crystal & symmetry & theory & remark & result \\
\hline
TiNi₂Ga/CdS(0001̄) Schottky contact & - & ML-r2SCAN & - & interface energy -0.22 J/m² \\
Sc₃HO₂Se₂ & P3m1, no. 156 & ML-r2SCAN+rVV10 & - & shear modulus 64 GPa \\
amorphous Al41Ba26Hf20La13 oxynitride with 22% N & - & ML-r2SCAN with HSE06's shift & a learned potential made the glass; this method failed a lab check & predicted Tauc gap 3.93 eV \\
Y₄Ga₃Sn(011) & Imm2, no. 44 & ML-r2SCAN & - & surface energy 1.18 J/m2 \\